# Machine-learning estimates for possibly hypothetical materials (not first-principles results)

- Ba₄N₂Se (Cmcm), absolute temperature 300 K: ML-DFT (r2SCAN) lattice thermal diffusivity 0.64 mm²/s
- CdCs₂O₄Si (R-3), absolute temperature 300 K: ML-DFT (r2SCAN) lattice thermal diffusivity 0.51 mm²/s